# A fitted model's guesses for real and hypothetical materials (not simulated directly)

* melt-quenched amorphous P7Te52Se41 (at.%): ML-r²SCAN+rVV10 (remark: a learned potential made the glass) density ρ 5.0 g/cc
* melt-quenched amorphous Ga9Ge19Te37S35 (at.%): ML-r²SCAN+rVV10 (remark: a learned potential made the glass) density ρ 4.3 g/cc
* melt-quenched amorphous (BaO)0.516(PbO)0.432(Bi2O3)0.053: ML-r²SCAN+rVV10 (remark: a learned potential made the glass) density ρ 6.8 g/cc
* melt-quenched amorphous (Al2O3)0.533(B2O3)0.107(PbO)0.18(ZrO2)0.18: ML-r²SCAN+rVV10 (remark: a learned potential made the glass) density ρ 4.1 g/cc
* amorphous Si52Ga48 oxide: ML-r²SCAN+rVV10 (remark: a learned potential made the glass) density ρ 3.3 g/cc
* amorphous Sn53La30Te17 oxide: ML-r²SCAN+rVV10 (remark: a learned potential made the glass) density ρ 6.2 g/cc
* melt-quenched amorphous (SiO2)0.667(B2O3)0.235(SrO)0.099: ML-r²SCAN+rVV10 (remark: a learned potential made the glass) density ρ 2.3 g/cc
* melt-quenched amorphous (BaO)0.72(SiO2)0.28: ML-r²SCAN+rVV10 (remark: a learned potential made the glass) density ρ 5.0 g/cc
* a-Co83W11B6 (at.%): ML-r²SCAN (remark: a learned potential made the glass) density ρ 10.4 g/cc
* melt-quenched amorphous In2O3–SnO2–Ga2O3 (52 mol% In2O3, 42.5 mol% SnO2, 5.5 mol% Ga2O3): ML-r²SCAN+rVV10 (remark: a learned potential made the glass) density ρ 6.7 g/cc
* amorphous Hf65Co13Ti12Ta10 oxide: ML-r²SCAN+rVV10 (remark: a learned potential made the glass) density ρ 8.4 g/cc
* melt-quenched amorphous (Ta2O5)0.75(Al2O3)0.25: ML-r²SCAN+rVV10 (remark: a learned potential made the glass) density ρ 6.7 g/cc